Machine-learning estimates, not calculations

Q: What does ML-r2SCAN+rVV10 give for the GeSb2Te4(0001)/Ba2PbO4(001) interface?
A: The work of separation per unit area is 0.41 J m⁻².

Q: What does ML-r2SCAN+rVV10 give for the NiAl(111)/RbDyS2(0001) interface (remark: this method failed a lab check: work of separation)?
A: The work of separation per unit area is 0.4 J m⁻².

Q: What does ML-r2SCAN+rVV10 give for the TaC(100)/Co2Si(100) interface?
A: The work of separation per unit area is 4.41 J m⁻².

Q: What does ML-r2SCAN+rVV10 give for Cmcm CaAg(001) on F-43m InP(110) (remark: this method failed a lab check: work of separation)?
A: The work of separation per unit area is 1.59 J m⁻².

Q: What does ML-r2SCAN+rVV10 give for P63/mmc AuSn(10-10) on P6/mmm SrPd5(10-10)?
A: The work of separation per unit area is 3.23 J m⁻².

Task: estimate the ML-r2SCAN+rVV10 result for a Ce(001)/Nb-terminated NbB2(0001) stack (remark: this method has passed no lab check, and failed one on pairs that react).
Answer: interface separation energy 3.37 J m⁻²

Q: What does ML-r2SCAN+rVV10 give for the Ni3B(001)/MgF2(110) interface (remark: this method failed a lab check: work of separation)?
A: The work of separation per unit area is 0.77 J m⁻².

Task: estimate the ML-r2SCAN+rVV10 result for the TaS2(0001)/Ti2AlN(0001) interface.
Answer: work of separation per unit area 3.26 J m⁻²

Task: estimate the ML-r2SCAN+rVV10 result for I41/amd Mg2NF(001) on F-43m SiC(110).
Answer: work of separation per unit area 2.25 J m⁻²

Task: estimate the ML-r2SCAN+rVV10 result for the RuO2(100)/Cs2HgO2(110) interface (remark: this method failed a lab check: work of separation).
Answer: work of separation per unit area 0.55 J m⁻²

Task: estimate the ML-r2SCAN+rVV10 result for the Os(10-10)/PtSi(100) interface.
Answer: work of separation per unit area 4.11 J m⁻²

Q: What does ML-r2SCAN+rVV10 give for Au(001) on TaN-ended Ta2N(11−21) (ε-Fe2N structure) (remark: this method has passed no lab check, and failed one on pairs that react)?
A: The interface separation energy is 3.5 J m⁻².

Q: What does ML-r2SCAN+rVV10 give for Fm-3m SrTe(100) on P-421m BaS3(001)?
A: The work of separation per unit area is 0.43 J m⁻².

Task: estimate the ML-r2SCAN+rVV10 result for the NiGe(001)/Ti9Se2(100) interface.
Answer: work of separation per unit area 4.09 J m⁻²

Q: What does ML-r2SCAN+rVV10 give for a CoAl(110)/BaWO4(001) stack (remark: this method failed a lab check: a work of adhesion's change between two substrates)?
A: The interface separation energy is 0.54 J m⁻².

Task: estimate the ML-r2SCAN+rVV10 result for Pm-3m LiTl(110) on F-43m NiMnSb(110).
Answer: work of separation per unit area 1.57 J m⁻²

Q: What does ML-r2SCAN+rVV10 give for the Nb3Ge(111)/NbAu2(10-10) interface?
A: The work of separation per unit area is 4.42 J m⁻².

Task: estimate the ML-r2SCAN+rVV10 result for the Ru2Si(001)/Cr3Si(100) interface.
Answer: work of separation per unit area 4.42 J m⁻²

Q: What does ML-r2SCAN+rVV10 give for the Cu(100)/TaN(11-20) [P-62m] interface?
A: The work of separation per unit area is 2.3 J m⁻².

Q: What does ML-r2SCAN+rVV10 give for the LaMg(100)/Ti(10-10) interface?
A: The work of separation per unit area is 2.37 J m⁻².

Task: estimate the ML-r2SCAN+rVV10 result for the Pb(100)/TiSi(210) interface.
Answer: work of separation per unit area 1.26 J m⁻²

Q: What does ML-r2SCAN+rVV10 give for I4/mmm Ba4Sb2O(101) on P2/c InNbO4(010)?
A: The work of separation per unit area is 1.18 J m⁻².

Task: estimate the ML-r2SCAN+rVV10 result for the CaMg2Bi2(0001)/Ba2NF(01-12) interface.
Answer: work of separation per unit area 0.75 J m⁻²

Q: What does ML-r2SCAN+rVV10 give for a Cu(001)/WO3(−101) stack (remark: this method failed a lab check: a work of adhesion's change between two substrates)?
A: The interface separation energy is 0.92 J m⁻².

Task: estimate the ML-r2SCAN+rVV10 result for the ZnTiO3(0001)/AgI(111)A interface.
Answer: work of separation per unit area 0.51 J m⁻²

Q: What does ML-r2SCAN+rVV10 give for C2/m Ni3Sn4(100) on Pnma MoGe2(001)?
A: The work of separation per unit area is 2.85 J m⁻².

Task: estimate the ML-r2SCAN+rVV10 result for the W5Si3(101)/VIr3(111) interface.
Answer: work of separation per unit area 5.1 J m⁻²

Task: estimate the ML-r2SCAN+rVV10 result for R-3m RbHoO2(0001) on Fd-3m Ge(111).
Answer: work of separation per unit area 0.43 J m⁻²

Task: estimate the ML-r2SCAN+rVV10 result for the LaMg3(100)/Ti5Si3(0001) interface.
Answer: work of separation per unit area 2.29 J m⁻²

Q: What does ML-r2SCAN+rVV10 give for the Ti3InN(100)/GaAs(110) interface (remark: this method failed a lab check: work of separation)?
A: The work of separation per unit area is 2.08 J m⁻².

Task: estimate the ML-r2SCAN+rVV10 result for the ZnSnAs2(100)/CsF(100) interface.
Answer: work of separation per unit area 0.5 J m⁻²

Q: What does ML-r2SCAN+rVV10 give for the Pd(111)/Ca3SnO(100) interface (remark: this method failed a lab check: work of separation)?
A: The work of separation per unit area is 1.79 J m⁻².